Estimates for ideal, clean interfaces

At the ML-predicted r²SCAN+rVV10 level, Fm-3m LaBi(100) on I4/m Nb4N5(001) shows an ideal work of separation of 1.5 J m-2.
According to ML-predicted r²SCAN+rVV10, Pb(001)/SrMoO4(112) (remark: this method failed a lab check: a work of adhesion's change between two substrates) has an ideal work of separation of 0.4 J m-2.
At the ML-predicted r²SCAN+rVV10 level, orthorhombic LaYO3(100) deposited on tetragonal Pb2ZrTiO6(100) [perovskite (110)] shows an ideal work of separation of 2.5 J m-2.
According to ML-predicted r²SCAN+rVV10, I4/mmm Y2BiO2(101) on Fm-3m SrO(100) (remark: this method failed a lab check: work of separation) has an ideal work of separation of 1.1 J m-2.
According to ML-predicted r²SCAN+rVV10, trigonal SrMg2Sb2(0001) deposited on orthorhombic FeP2(101) has an ideal work of separation of 1.3 J m-2.
According to ML-predicted r²SCAN+rVV10, orthorhombic PtGe2(010) deposited on cubic BaSnO3(100) (remark: this method failed a lab check: work of separation) has an ideal work of separation of 1.8 J m-2.
At the ML-predicted r²SCAN+rVV10 level, cubic PtSn2(110) deposited on orthorhombic LaGaO3(100) (remark: this method failed a lab check: work of separation) shows an ideal work of separation of 0.7 J m-2.
At the ML-predicted r²SCAN+rVV10 level, tetragonal Sn(100) deposited on tetragonal NbRu(101) shows an ideal work of separation of 2.9 J m-2.
At the ML-predicted r²SCAN+rVV10 level, monoclinic MoTe2(001) deposited on CuAu-I-type MnPt(110) shows an ideal work of separation of 1.3 J m-2.
According to ML-predicted r²SCAN+rVV10, R-3 ZnTiO3(0001) on P312 SrGeTeO6(0001) has an ideal work of separation of 1.3 J m-2.
At the ML-predicted r²SCAN+rVV10 level, body-centered cubic Mo(110) deposited on β-TeO3(10-11) (remark: this method failed a lab check: work of separation) shows an ideal work of separation of 5.5 J m-2.
At the ML-predicted r²SCAN+rVV10 level, face-centered cubic Pt(110) deposited on hexagonal MoN(11-20) shows an ideal work of separation of 4.3 J m-2.
According to ML-predicted r²SCAN+rVV10, tetragonal Mo3B2(110) deposited on SiO2(101) (I-42d) (remark: this method failed a lab check: work of separation) has an ideal work of separation of 2.8 J m-2.
At the ML-predicted r²SCAN+rVV10 level, tetragonal NbPd3(112) deposited on hexagonal Ti(10-10) shows an ideal work of separation of 4.3 J m-2.
According to ML-predicted r²SCAN+rVV10, Im-3m Nb(100) on Fd-3m ZrW2(110) has an ideal work of separation of 5.2 J m-2.
At the ML-predicted r²SCAN+rVV10 level, CsCl-type TiRe(100) deposited on trirutile ZnSb2O6(100) (remark: this method failed a lab check: work of separation) shows an ideal work of separation of 4.2 J m-2.
At the ML-predicted r²SCAN+rVV10 level, Pm-3m VTc(111) on I4/mcm KInTe2(100) (remark: this method failed a lab check: work of separation) shows an ideal work of separation of 2.2 J m-2.
At the ML-predicted r²SCAN+rVV10 level, antifluorite Ir2P(111) deposited on orthorhombic perovskite BaTiO3(100) (remark: this method failed a lab check: work of separation) shows an ideal work of separation of 1.4 J m-2.
According to ML-predicted r²SCAN+rVV10, tetragonal Ba2ZrO4(001) deposited on tetragonal BaS3(001) has an ideal work of separation of 0.4 J m-2.
At the ML-predicted r²SCAN+rVV10 level, hexagonal SrPd5(0001) deposited on orthorhombic PtF4(100) (remark: this method failed a lab check: work of separation) shows an ideal work of separation of 2.5 J m-2.
At the ML-predicted r²SCAN+rVV10 level, monoclinic TaSe3(001) deposited on cubic NbO(110) shows an ideal work of separation of 1.4 J m-2.
According to ML-predicted r²SCAN+rVV10, rhombohedral RbLuSe2(0001) deposited on orthorhombic Ba2ZnSb2(011) has an ideal work of separation of 0.2 J m-2.
At the ML-predicted r²SCAN+rVV10 level, CsCl-type TiRe(100) deposited on cubic Laves phase YRh2(111) shows an ideal work of separation of 4.1 J m-2.
At the ML-predicted r²SCAN+rVV10 level, Pb(001) on Hf-ended SrHfO3(010) (orthorhombic perovskite structure) (remark: this method failed a lab check: a work of adhesion's change between two substrates) shows an ideal work of separation of 0.6 J m-2.